Machine-learning estimates, not calculations

CsCl-type HoHg(110) on a C15 ZrW$_2$(100) substrate / surrogate r²SCAN+rVV10 / ideal work of separation: 3.27 J/m^2
orthorhombic PtGe$_2$(110) on a cubic RhSi(100) substrate / surrogate r²SCAN+rVV10 / ideal work of separation: 1.8 J/m^2
Pnma HfSi(210) on I4/mmm In(001) / surrogate r²SCAN+rVV10 / ideal work of separation: 1.5 J/m^2
rhombohedral Ti$_2$O$_3$(0001) on a rhombohedral Al$_4$C$_3$(0001) substrate / surrogate r²SCAN+rVV10 (remark: this method failed a lab check: work of separation) / ideal work of separation: 1.55 J/m^2